Estimates for ideal, clean interfaces

| Compound | Theory | Remark | Interface separation energy [J/m²] |
|---|---|---|---|
| Cu(111)/CoSi(100) | ML-estimated r2SCAN+rVV10 | - | 3.32 |
| P63/mmc Nb2GaC(0001) on Pna21 BiInO3(010) | ML-estimated r2SCAN+rVV10 | this method failed a lab check: work of separation | 3.64 |
| bcc W(110)/Zr2Ni(211) | ML-estimated r2SCAN+rVV10 | - | 4.97 |
| monoclinic MoO2(010)/YP(100) | ML-estimated r2SCAN+rVV10 | - | 1.06 |
| Pna21 MgSiN2(100) on I-42d CuAlS2(101) | ML-estimated r2SCAN+rVV10 | - | 1.45 |
| Cmcm NiB(010) on C2/m TiO(20-1) | ML-estimated r2SCAN+rVV10 | - | 3.25 |
| Ir(111)/TmAu(111) | ML-estimated r2SCAN+rVV10 | - | 3.86 |
| Nb3Sn(100)/YMg(100) | ML-estimated r2SCAN+rVV10 | - | 2.86 |
| Co2FeSi(111)/LaSn3(110) | ML-estimated r2SCAN+rVV10 | - | 3.03 |
| BeTe(110)/Cu3TaSe4(110) | ML-estimated r2SCAN+rVV10 | - | 0.64 |
| Ta2B(001)/Ag2F(10-10) | ML-estimated r2SCAN+rVV10 | - | 3.37 |
| Rh(111)/CaZn2P2(0001) | ML-estimated r2SCAN+rVV10 | this method failed a lab check: work of separation | 2.53 |